The (101) surface of Zn2PtO4 (space group Imma) was studied in ML-r2SCAN+rVV10, where its ionization energy equals 4.49 eV.

Within ML-r²SCAN, the (01-11) surface of TlGe6Te3ClO21 (space group P3) is found to have an ionization energy of 6.77 eV.

The (001) surface of CaCdSi2NiO7 (space group P1) was studied in ML-r2SCAN+rVV10, where its ionization energy equals 5.91 eV.

Within ML-r²SCAN, the (001) surface of SnGe7P16 (space group P2/m) is found to have an ionization energy of 5.57 eV.